crystal; symmetry; method; bulk modulus B [GPa]
rhombohedral ZnGa2Ir6W3; R-3m; ML-r2SCAN; 290
trigonal Ti7MoW4N9; P-31m; ML-r2SCAN; 320
InFe6Cu2As3S6; R3m; ML-r2SCAN+rVV10; 68
monoclinic LiFeSi; P2_1/m; ML-r2SCAN; 65